Machine-learning estimates, not calculations

crystal	functional	remark	work of separation [J/m²]
P4/nmm HfSiS(001) on Cmcm Pd3Te2(010)	surrogate r2SCAN+rVV10	-	0.85
Ta₂AlC(0001)/SrMg₂As₂(0001)	surrogate r2SCAN+rVV10	this method failed a lab check: work of separation	2.14
R-3c RhF3(01-12) on Pnma SrCaSi(001)	surrogate r2SCAN+rVV10	-	3.24
interface between Fe(110) and V₂C(111) (ζ-Fe2N type)	surrogate r2SCAN+rVV10	this method has passed no lab check, and failed one on pairs that react	4.27
P-4m2 AlGaAs2(112) [zincblende (110)] on Pnma SrHfO3(010)	surrogate r2SCAN+rVV10	-	0.96
LaNbO₄(110)/SrGd₂O₄(001)	surrogate r2SCAN+rVV10	-	1.1
CaTi₂O₄(001)/Ni₃Si(100)	surrogate r2SCAN+rVV10	-	2.54
Pnma SrRuO3(010) on Pnma Ba3GeO(010)	surrogate r2SCAN+rVV10	this method failed a lab check: work of separation	2.34